Machine-learning estimates, not calculations

compound, symmetry, system, functional, result
4H-SiC, P63mc, Ga on C's site next to N on Si's site, ML-estimated HSE06, E_B (neutral) 3.34 eV
silicon, -, F_i interstitial paired with a Mn_i interstitial, ML-estimated HSE06, "binding energy, neutral complex from neutral partners 1.8 eV"